Calculated results with some random noise added

According to approximate DFT-HSE06, Ge$_{\mathrm{Ga}}$-Be$_{\mathrm{Ga}}$ in wurtzite gallium nitride (space group P6$_3$mc) has a binding energy of the complex for Fermi energy at the conduction band edge (positive if bound) of 0.24 eV. At the approximate DFT-HSE06 level, V$_{\mathrm{Si}}$-P$_{\mathrm{C}}$ in 4H-silicon carbide (remark: P_C–v_Si can rearrange into a lower defect; v_Si(-4) may not be converged; v_Si can rearrange into a lower defect) shows a binding energy of the complex for Fermi energy at the conduction band edge (positive if bound) of 3.59 eV. According to approximate DFT-HSE06, C on O's site next to interstitial H in alpha-quartz SiO2 (space group P3221) (remark: the host may rearrange around C_O–H_i(-3); C_O–H_i(-3) may not be converged; at or just beyond a band edge in HSE06) has an E(3−/−) - E$_{VBM}$ of 8.22 eV. According to approximate DFT-HSE06, C on O's site next to Nb on Hf's site in monoclinic HfO2 (space group P21/c) has a binding energy of the complex for (C$_{\mathrm{O}}$–Nb$_{\mathrm{Hf}}$)′′′ formed from C$_{\mathrm{O}}$′′ + Nb$_{\mathrm{Hf}}$′ (positive if bound) of -0.38 eV. According to approximate DFT-HSE06, La hopping between interstitial positions in orthorhombic disilicon dinitride oxide (space group Cmc2$_1$) (charge state +3) has a migration barrier E$_m$ in the [0 0 1] direction of 1.24 eV. At the approximate DFT-HSE06 level, Cl$_{\mathrm{O}}$-C$_{\mathrm{O}}$ in sapphire (alumina) (remark: C_O–Cl_O(+7) has rearranged away from the named sites; C_O–Cl_O(+7) may not be converged; the host may rearrange around C_O–Cl_O(+7); C_O(+6) may not be converged) shows a binding energy of the complex for (C$_{\mathrm{O}}$–Cl$_{\mathrm{O}}$)$^{•••••••}$ formed from C$_{\mathrm{O}}^{••••••}$ + Cl$_{\mathrm{O}}^{•}$ (positive if bound) of -1.98 eV. According to approximate DFT-HSE06, V$_{\mathrm{B}}$-Be$_{\mathrm{B}}$ in hexagonal boron nitride (remark: Be_B–v_B(0) can rearrange into a lower defect; Be_B–v_B(0) has rearranged away from the named sites; Be_B–v_B can rearrange into a lower defect; v_B can rearrange into a lower defect) has a binding energy of the complex for (Be$_{\mathrm{B}}$–V$_{\mathrm{B}}$)$^{×}$ formed from Be$_{\mathrm{B}}^{×}$ + V$_{\mathrm{B}}^{×}$ (positive if bound) of 2.65 eV. At the approximate DFT-HSE06 level, Ga on Sb's site in zinc-blende GaSb (space group F-43m) (remark: Ga_Sb(-1) may not be converged) shows an E(2−/−) - E$_{VBM}$ of -0.27 eV.